These calculated values have been blurred a little, so none is exact.

With the approximate r²SCAN+rVV10 functional, the unrelaxed work of separation for single-layer WS2 on a Nb(100) electrode (remark: the sheet didn't stay whole) works out to about 2.75 J/m².
The entry for W3Bi/HfO2 (remark: a learned potential made the glass) records the approximate DFT-r2SCAN unrelaxed work of separation as 0.89 J/m².
The table lists the approximate r²SCAN+rVV10 unrelaxed work of separation for single-layer Sb2Te3 on a graphite electrode as 0.01 J/m².
Applied to crystalline HfW/Al2O3, with 2 interfacial O atoms per nm² (remark: a learned potential made the glass), approximate DFT-r2SCAN gives the unrelaxed work of separation as about 2.80 J/m².
What does approximate DFT-r2SCAN give for the unrelaxed work of separation of crystalline NbTa on amorphous ZrO2 (remark: a learned potential made the glass)? about 3.8 J/m².
System: Ba/ZrO2 (remark: a learned potential made the glass); functional: approximate DFT-r2SCAN; unrelaxed work of separation: about 3.36 J/m².
